# Properties predicted by machine learning

ML-r2SCAN+rVV10 run on RbBa6NpTeS8 [P21], at 300 K finished: median group velocity of heat-carrying phonons = 1.81 km s⁻¹
ML-r²SCAN run on hexagonal Al2AuAgO4 [P-6m2], T/K = 300 finished: median group velocity of heat-carrying phonons = 3.99 km s⁻¹
ML-r2SCAN+rVV10 run on monoclinic W2SnZrN6 [C2/c], T/K = 300 finished: median group velocity of heat-carrying phonons = 2.20 km s⁻¹
ML-r²SCAN run on La2SF4 [P63/m], at 300 K finished: median group velocity of heat-carrying phonons = 2.53 km s⁻¹
ML-r2SCAN+U run on TmCrO3 [Pnma], at 300 K finished: median group velocity of heat-carrying phonons = 3.11 km s⁻¹
ML-r²SCAN run on monoclinic HfZn2O4 [Pc], T/K = 300 finished: median group velocity of heat-carrying phonons = 2.54 km s⁻¹
ML-r2SCAN+rVV10 run on ZnGaAlSe4 [P4/nbm], at 300 K finished: median group velocity of heat-carrying phonons = 2.20 km s⁻¹
ML-r²SCAN run on Nb2Pt3Se8 [Pbam], at 300 K finished: median group velocity of heat-carrying phonons = 1.83 km s⁻¹
ML-r²SCAN run on hexagonal BaAs2O6 [P63/mcm], T/K = 300 finished: median group velocity of heat-carrying phonons = 3.10 km s⁻¹
ML-r²SCAN run on monoclinic Sn4Zn7Mg8Se19 [Pm], T/K = 300 finished: median group velocity of heat-carrying phonons = 1.73 km s⁻¹
ML-r2SCAN+rVV10 run on monoclinic MoLa3S6 [P21/m], T/K = 300 finished: median group velocity of heat-carrying phonons = 2.38 km s⁻¹
ML-r²SCAN run on AgIn5Se8 [P-42m], at 300 K finished: median group velocity of heat-carrying phonons = 1.39 km s⁻¹